Rough figures, taken from calculations and perturbed at random

Calculations on the complex formed by a W substitutional on Hf and a La substitutional on Hf in HZO [Pc] (compositionally ordered alloy) with approximate HSE06 (remark: some electrons of La_Hf–W_Hf(-4) may be the host's own) yield an E(-2/-4) - E_VBM of 4.96 eV.

With approximate HSE06, we obtain for the complex formed by a Cu interstitial defect and a C substitutional on O in α-alumina (remark: C_O–Cu_i(+4) may not be converged; the host may rearrange around C_O–Cu_i(+3); a level of C_O–Cu_i may be missing) an E(+4/+3) - E_VBM of 1.75 eV.

With approximate HSE06, we obtain for the complex formed by a Mg substitutional on Hf and a C substitutional on O in monoclinic hafnium oxide an E(-2/-4) - E_VBM of 3.69 eV.

Calculations on Ge on Al's site next to Si on Al's site in wurtzite AlN [P63mc] with approximate HSE06 yield an E(+2/0) - E_VBM of 4.06 eV.